# Machine-learning estimates (not calculations)

Calculations on Co(0001) on N-ended Ta2N(−12−11) (ε-Fe2N structure) with ML-r2SCAN+rVV10 (remark: this method failed a lab check) yield a work of separation of 3.7 J/m².